Predictions of a model fitted to DFT for real and hypothetical materials (not simulated directly):

Ir (111) in contact with BaO (110) by ML-r2SCAN+rVV10 with HSE06 band edges → electron barrier 1.3 eV
Au (001) in contact with Ta2O5 (111) by ML-r2SCAN+rVV10 with HSE06 band edges → electron barrier 1.5 eV
Zn (0001) in contact with Sr2TiO4 (001) by ML-r2SCAN+rVV10 with HSE06 band edges → electron barrier 0.6 eV
Os (0001) in contact with AlN (10−10) by ML-r2SCAN+rVV10 with HSE06 band edges → electron barrier 3.3 eV
Pt3Sn (111) in contact with CdF2 (111) by ML-r2SCAN+rVV10 with HSE06 band edges → electron barrier 0.9 eV
Zr(0001) on PbF2(111) (fluorite structure) by ML-r2SCAN+rVV10 with HSE06 band edges → electron barrier 2.0 eV
Sn (100) in contact with YAlO3 (010) by ML-r2SCAN+rVV10 with HSE06 band edges → electron barrier 3.8 eV
Ru (0001) in contact with Si2N2O (010) by ML-r2SCAN+rVV10 with HSE06 band edges → electron barrier 4.3 eV
Pb (001) in contact with MgAl2O4 (001) by ML-r2SCAN+rVV10 with HSE06 band edges → electron barrier 3.2 eV
Pb (001) in contact with LaInO3 (010) by ML-r2SCAN+rVV10 with HSE06 band edges → electron barrier 1.6 eV
Au(001) on AlF3(11−20) (rhombohedral trifluoride structure) by ML-r2SCAN+rVV10 with HSE06 band edges → electron barrier 2.0 eV
Au (001) in contact with Sb2O3 (100) by ML-r2SCAN+rVV10 with HSE06 band edges → electron barrier 1.5 eV
RuAl(110) on Al2O3(100) (β-gallia structure) by ML-r2SCAN+rVV10 with HSE06 band edges → electron barrier 2.7 eV
TiN(001) on CaZrO3(001) (orthorhombic perovskite structure) by ML-r2SCAN+rVV10 with HSE06 band edges → electron barrier 1.2 eV
Cd (0001) in contact with HfSiO4 (101) by ML-r2SCAN+rVV10 with HSE06 band edges → electron barrier 3.3 eV
Pb(111) on SiO2(001) (α-cristobalite structure) by ML-r2SCAN+rVV10 with HSE06 band edges → electron barrier 3.3 eV
Au (001) in contact with AlPO4 (10−12) by ML-r2SCAN+rVV10 with HSE06 band edges → electron barrier 3.3 eV
Mg(0001) on PbWO4(101) (scheelite structure) by ML-r2SCAN+rVV10 with HSE06 band edges → electron barrier 1.1 eV
Cr (110) in contact with SnO2 (101) by ML-r2SCAN+rVV10 with HSE06 band edges → electron barrier -0.4 eV
Sb (0001) in contact with baddeleyite-type ZrO2 (001) by ML-r2SCAN+rVV10 with HSE06 band edges → electron barrier 1.5 eV
Sb (0001) in contact with MgAl2O4 (001) by ML-r2SCAN+rVV10 with HSE06 band edges → electron barrier 3.8 eV
W (110) in contact with AlN (10−10) by ML-r2SCAN+rVV10 with HSE06 band edges → electron barrier 2.8 eV
Au (001) in contact with LaInO3 (100) by ML-r2SCAN+rVV10 with HSE06 band edges → electron barrier 2.0 eV
Pd (001) in contact with MgTiO3 (0001) by ML-r2SCAN+rVV10 with HSE06 band edges → electron barrier 2.5 eV
TiAl (101) in contact with Cu2O (111) by ML-r2SCAN+rVV10 with HSE06 band edges → electron barrier 0.8 eV
W (110) in contact with NaF (110) by ML-r2SCAN+rVV10 with HSE06 band edges → electron barrier 2.5 eV
Pd (001) in contact with Cu2O (111) by ML-r2SCAN+rVV10 with HSE06 band edges → electron barrier 1.2 eV
Mo (110) in contact with Ta2O5 (100) by ML-r2SCAN+rVV10 with HSE06 band edges → electron barrier 1.0 eV
Ir(111) on LiF(110) (rock salt structure) by ML-r2SCAN+rVV10 with HSE06 band edges → electron barrier 6.5 eV
Cu3Au (111) in contact with corundum-type In2O3 (01−12) by ML-r2SCAN+rVV10 with HSE06 band edges → electron barrier 0.1 eV
Sn (100) in contact with ScPO4 (100) by ML-r2SCAN+rVV10 with HSE06 band edges → electron barrier 2.0 eV
Fe (110) in contact with LiF (001) by ML-r2SCAN+rVV10 with HSE06 band edges → electron barrier 5.7 eV